Estimates from a network trained on simulations for real and hypothetical materials

ML-r2SCAN with hybrid band edges predicts that the TbO0.91N0.39/ML MoTe2 heterojunction (remark: a learned potential made the glass; this method failed a lab check; 4f levels left out) has an electron tunneling barrier of 2.10 eV.